Wherever a method is named below, the value is a machine-learned estimate of what it would give, not a calculation or measurement. Some random noise has been added.

This section concerns substitutional Be on the Si site at the Si(111) face beneath a layer of TiC (rock salt) (remark: an idealized interface), whose segregation energy per dopant atom in surrogate DFT-r2SCAN is -1.76 eV.
Q: What is the surrogate DFT-HSE06 binding energy Eb (positive = bound) for neutral defects for a complex of substitutional bromine on the silicon site and substitutional oxygen on the silicon site in zinc-blende Si0.5Ge0.5 (modeled as an ordered alloy)? A: 1.4 eV.
Surrogate DFT-r2SCAN work of separation (relaxed, with the impurity staying on whichever surface gives the lower energy) for a layer of Cu(111) on a substrate of NiGe(011) with an amount of O equivalent to 0.45 ML sandwiched between them (remark: not checked against measurements): 1.7 J/m^2.
The table lists the surrogate DFT-HSE06 pairing energy for neutral defects (positive if bound) for substitutional Zn neighboring substitutional Sb in diamond cubic Si (Fd-3m, No. 227) as 1.7 eV.
The surrogate DFT-HSE06 data give the pairing energy (neutral pair from neutral constituents, positive means attraction) for a Te dopant on a N site paired with an As dopant on a N site in 2H-aluminium nitride as about 0.32 eV.
For a layer of TiAl(101) on a substrate of YF3(010) with 9.0 atoms of Ti per square nanometre sandwiched between them (remark: this method failed a lab check: a work of adhesion's change between two substrates), we find the surrogate r2SCAN+rVV10 work of separation (relaxed, with the impurity staying on whichever surface gives the lower energy) to be 1.1 J/m^2.
For the pair binding energy for neutral pair from neutral constituents (energy cost of separating the pair) for interstitial Pd next to interstitial W in diamond cubic Si (Fd-3m), the surrogate DFT-HSE06 value is 1.24 eV.
Modelling O at an interstitial site adjacent to Ta at an interstitial site in zincblende GaAs with surrogate DFT-HSE06, one finds that the binding energy (positive if they attract) (between neutral defects) is 1.7 eV.
Within surrogate DFT-HSE06, the E_bind for neutral pair from neutral constituents (energy released on pairing) for the Bi–Co complex (Bi_Te–Coᵢ) in cadmium telluride (CdTe) comes to 1.65 eV.
Our surrogate DFT-HSE06 estimate of the binding energy (positive if they attract) (between neutral defects) for a Na_{Si}-Zn_{Si} pair in zinc blende SiGe (F-43m, #216, long-range-ordered alloy) is 0.9 eV.
The surrogate DFT-r2SCAN prediction for the bulk-to-interface transfer energy (dopant energy at the best interface site minus that in the semiconductor) of Al at an interstitial site placed at the RhGe (MnP type)-on-Ge(001) interface (remark: an idealized interface) is about -3.0 eV.
Within surrogate DFT-r2SCAN, the interfacial dopant segregation energy for a single O interstitial at the interface of Er (hcp) on SiGe(001) (remark: an idealized interface) comes to -3.38 eV.
As for the Tl(0001)/polar orthorhombic hafnia-structured HfO2(210) interface with O impurities at 5.3e14 cm⁻² (remark: this method failed a lab check: a work of adhesion's change between two substrates), the relaxed work of separation (impurity left on the energetically preferred surface) with surrogate r2SCAN+rVV10 comes out at 1.4 J/m^2.
We consider a substitutional Bi atom at the SiGe(110) face beneath a layer of ZrSi2 (remark: an idealized interface), for which the surrogate DFT-r2SCAN segregation energy is about -1.7 eV.
